# Neural-network predictions for known or invented materials

When a-Al$_{20.1}$Si$_{20.1}$O$_{38.2}$N$_{21.5}$ is calculated with ML-r²SCAN (remark: a learned potential made the glass), the estimated band gap including tail states is 3.44 eV.